Within ML-r2SCAN+rVV10, a film of cubic LaSb(100) on rhombohedral Al2O3(01-12) (remark: this method failed a lab check) is found to have a W_sep of 0.85 J/m².

Within ML-r2SCAN with HSE06 band edges, Si(111) covered by PdSn3, with Al segregated at the interface (remark: this method failed a lab check) is found to have an n-type Schottky barrier height of 0.71 eV.

Within ML-r2SCAN+rVV10 with HSE06 band edges, Ba on S's site in Ba5Al2S8 [Cmce] (in the growth that favours it most) (remark: further charges may be stable) is found to have a midgap formation energy of 2.82 eV.

orthorhombic InTlCu2 [Pmmn] was studied in ML-r²SCAN, where its estimated E_gap equals 0.00 eV.

Li3Ca2SbS6 [P42/nmc] was studied in ML-r²SCAN, where its high-frequency dielectric constant ε∞ (r2SCAN) equals 5.37.

A substitutional Rh impurity at the Bi site in monoclinic BiErCa2O6 [C2/m] was studied in an ML model of the study of a defect (r2SCAN, against HSE06's band edges) (remark: further charges may be stable), where its defect formation energy for a midgap Fermi level, minimized over the allowed atomic chemical potentials equals 0.70 eV.

a film of cubic ZrN(100) on hexagonal Ti2AlC(0001) was studied in ML-r2SCAN+rVV10 (remark: this method failed a lab check), where its W_sep equals 2.87 J/m².

Within ML-r2SCAN+rVV10, bilayer SbS2 (remark: this method failed a lab check) is found to have a work of separation W_sep of 0.318 J/m².

Within an ML model of a dielectric-dependent hybrid + spin-orbit coupling, β-Al0.5Ga1.5O3/β-AlIn0.5Ga0.5O3 on β-Al1.25Ga0.75O3(010) (remark: this method failed a lab check) is found to have a ΔEc (second layer relative to the first layer) of -0.60 eV.

The (131) surface of NbSi [Cmcm] was studied in ML-r²SCAN, where its r²SCAN adsorption energy of N equals -0.97 eV.

trigonal Mn2TlK3Cl9 [P-3m1] was studied in ML-r2SCAN+U, where its formation energy per atom equals -1.73 eV per atom.

monoclinic Mo6Sc2N9 [C2/m] was studied in ML-r²SCAN, where its shear modulus equals 174 GPa.

orthorhombic SnGa2MgO6 [Pna2_1] was studied in ML-r²SCAN, where its estimated E_gap equals 3.00 eV.

amorphous As16Si17Ge4Sb63 was studied in an ML model of a learned potential, where its mass per unit volume equals 5.30 g cm⁻³.

non-crystalline WAlON (21 at.% W, 10.3 at.% Al, 49.5 at.% O and 19.2 at.% N) was studied in ML-r²SCAN (remark: a learned potential made the glass), where its ε(0) equals 12.2.

Within ML-r2SCAN+U, a neutral Ti vacancy in Ti15Mn10V5O39 [P42/mbc] (Ti-rich) is found to have an E_form of 2.43 eV.

the GaAs/GaAsP (31.25% P) interface grown on In0.625Al0.375As(001) was studied in ML-HSE06 + spin-orbit coupling (remark: this method failed a lab check), where its ΔEv (first layer relative to the second layer) equals 0.05 eV.

crystalline AgCu on amorphous HfO2 with 2 O/nm² between them was studied in ML-r²SCAN (remark: a learned potential made the glass; this method failed a lab check), where its EWF equals 5.13 eV.

Within ML-r2SCAN+rVV10, monoclinic ordered Cs3.5Na3.5Sr4P6H4 [P2_1/c] is found to have an effective mass (holes) of 2.17 mₑ.

Within ML-r2SCAN+U, cubic Li3Cr2As3O12 [Ia-3d] is found to have a K0 of 109 GPa.

monoclinic Cd3Se2O [Cc] was studied in ML-r2SCAN+rVV10, where its effective mass of electrons equals 0.095 mₑ.

Within an ML model of a learned potential, non-crystalline Se-Sb-Ge-As (20 at.% Sb, 17 at.% Ge and 13 at.% As, balance Se) is found to have a mass per unit volume of 4.77 g cm⁻³.

Within ML-r²SCAN, tetragonal TlCs2F5 [P4/mmm] is found to have an effective mass of electrons of 0.82 mₑ.

Within ML-r²SCAN, a dilute P solute in Zn [Fm-3m] is found to have a solution energy E_sol (elemental solute reference) of 0.83 eV.

the (010) orthorhombic AlSbSe3 surface [Cmc2_1] (from the bulk band edges) was studied in ML-r2SCAN+rVV10, where its VBM depth below vacuum equals 5.56 eV.

amorphous Ge33Si21Ga21Te25 was studied in ML-r2SCAN+rVV10 (remark: a learned potential made the glass), where its energy of formation from the elements equals 0.04 eV per atom.

the (010) monoclinic In2La3AsS6 surface [Cm] was studied in ML-r2SCAN+rVV10, where its VBM depth below vacuum equals 5.23 eV.

a film of trigonal Sb2Te(0001) on skutterudite IrAs3(100) was studied in ML-r2SCAN+rVV10 (remark: this method failed a lab check), where its W_sep equals 0.85 J/m².

Within ML-r²SCAN, a neutral O vacancy in Na2SrBi4Si4O16 [Iba2] (O-rich) is found to have an E_form of 4.25 eV.

YInN2 [Pbca] was studied in ML-r²SCAN, where its formation energy per atom equals -0.89 eV per atom.

Within ML-HSE06 + spin-orbit coupling, the In0.5Al0.5As0.3125P0.6875/InAlAs (6.25% In) interface grown on GaAs(001) (remark: this method failed a lab check) is found to have a ΔEc (second layer relative to the first layer) of -0.06 eV.

Within ML-r²SCAN, ZnO(000-1) covered by Lu5Si3 is found to have a γ_int of -5.47 J/m².